marcasite-type NiSb2(110)/rhombohedral GeTe(11-20) by ML-r2SCAN+rVV10 with HSE06 band edges (remark: this method failed a lab check) -> n-type Schottky barrier height 0.70 eV